crystal & method & remark & electron barrier from the first layer into the second [eV] \\
\hline
GaSb/In$_{0.25}$Al$_{0.75}$As heterostructure, (001) orientation, at the in-plane lattice constant of In$_{0.75}$Al$_{0.25}$As & ML-HSE06 + spin-orbit coupling & this method failed a lab check & -0.10 \\
In0.4375Al0.5625As/In0.3125Ga0.6875As on InP(110) & ML-HSE06 + spin-orbit coupling & this method failed a lab check & -0.61 \\
GaAs0.8125P0.1875/Al0.8125Ga0.1875As0.3125P0.6875 on GaP(110) & ML-HSE06 + spin-orbit coupling & this method failed a lab check & -0.33 \\
In$_{0.8125}$Ga$_{0.1875}$As/InAs$_{0.3125}$P$_{0.6875}$ heterostructure, (110) orientation, at the in-plane lattice constant of GaSb & ML-HSE06 + spin-orbit coupling & this method failed a lab check & 0.24 \\
In$_{0.9375}$Ga$_{0.0625}$As/Al$_{0.375}$Ga$_{0.625}$As$_{0.0625}$Sb$_{0.9375}$ heterostructure, (001) orientation, at the in-plane lattice constant of GaAs & ML-HSE06 + spin-orbit coupling & this method failed a lab check & 0.73 \\
Al$_{0.9375}$Ga$_{0.0625}$As$_{0.3125}$Sb$_{0.6875}$/Hg$_{0.1875}$Mg$_{0.8125}$Se heterostructure, (001) orientation, at the in-plane lattice constant of AlSb & ML-HSE06 + spin-orbit coupling & this method failed a lab check & -0.56 \\
AlAs/Al$_{0.5625}$Ga$_{0.4375}$P heterostructure, (001) orientation, at the in-plane lattice constant of GaAs & ML-HSE06 + spin-orbit coupling & this method failed a lab check & -0.23 \\
Al0.0625Ga0.9375Sb/In0.5625Al0.4375As on InAs(110) & ML-HSE06 + spin-orbit coupling & this method failed a lab check & -0.61 \\
Si$_{0.78125}$Ge$_{0.21875}$/Ge heterostructure, (110) orientation, at the in-plane lattice constant of Si$_{0.25}$Ge$_{0.75}$ & ML-HSE06 + spin-orbit coupling & this method failed a lab check & 0.32 \\
GaAs$_{0.0625}$Sb$_{0.9375}$/Al$_{0.1875}$Ga$_{0.8125}$As$_{0.125}$P$_{0.875}$ heterostructure, (110) orientation, at the in-plane lattice constant of MgS$_{0.625}$Te$_{0.375}$ & ML-HSE06 + spin-orbit coupling & this method failed a lab check & -0.45 \\
GaSb/In0.3125Al0.6875As on InP(001) & ML-HSE06 + spin-orbit coupling & this method failed a lab check & -0.12 \\
Si$_{0.875}$Ge$_{0.125}$/Ge heterostructure, (001) orientation, at the in-plane lattice constant of Si$_{0.5}$Ge$_{0.5}$ & ML-HSE06 + spin-orbit coupling & this method failed a lab check & 0.58 \\